Estimated by a model fitted to DFT

At the surrogate r2SCAN+rVV10 level, an iron carbide (110) [Pnma]/protactinium nitride (111) [Fm-3m] stack shows a work of separation of 4 J/m².
According to surrogate r2SCAN+rVV10, vanadium(110) deposited on potassium magnesium fluoride (110) (remark: this method failed a lab check: a work of adhesion's change between two substrates) has a work of separation of 0.8 J/m².
According to surrogate r2SCAN+rVV10, a Co2Al9(101) [P21/c]/technetium(0001) [P63/mmc] stack has a work of separation of 4.01 J/m².
At the surrogate r2SCAN+rVV10 level, a Bi4Te3(10-14) [R-3m]/carbon(111) [Fd-3m] stack shows a work of separation of 2.22 J/m².
According to surrogate r2SCAN+rVV10, a titanium aluminum carbide 312 (0001) [P63/mmc]/ditantalum nitride (10-10) [P-31m] stack has a work of separation of 4.13 J/m².
At the surrogate r2SCAN+rVV10 level, I-42d CuInSe2(110) on F-43m BeTe(110) shows a work of separation of 1.15 J/m².
According to surrogate r2SCAN+rVV10, Pbcn FeAl3Si2(001) on P4/mmm TiAl(001) has a work of separation of 4.07 J/m².
At the surrogate r2SCAN+rVV10 level, a molybdenum diselenide (0001) [P63/mmc]/neodymium orthoborate (011) [Pnma] stack shows a work of separation of 0.4 J/m².
At the surrogate r2SCAN+rVV10 level, a platinum ditelluride (0001) [P-3m1]/YRh2(110) [Fd-3m] stack shows a work of separation of 1.95 J/m².
At the surrogate r2SCAN+rVV10 level, a tungsten monoboride (001) [I41/amd]/zirconium monotelluride (11-20) [P-6m2] stack shows a work of separation of 2.47 J/m².
According to surrogate r2SCAN+rVV10, a lanthanum fluoride selenide (10-12) [P63/mmc]/AlO2H(100) [Pnma] stack has a work of separation of 0.71 J/m².
According to surrogate r2SCAN+rVV10, a NiMnSb(110) [F-43m]/copper indium diselenide (101) [I-42d] stack (remark: this method failed a lab check: work of separation) has a work of separation of 1.28 J/m².